Estimates for ideal, clean interfaces

[ML-predicted r2SCAN+rVV10] MgAg(111) (Pm-3m) with a HfTe3(001) (P2_1/m) overlayer: interface separation energy = 1 J m-2
[ML-predicted r2SCAN+rVV10] P3121 IrGe4(10-10) on Pnma YCuS2(100) (remark: this method failed a lab check: work of separation): interface separation energy = 0.9 J m-2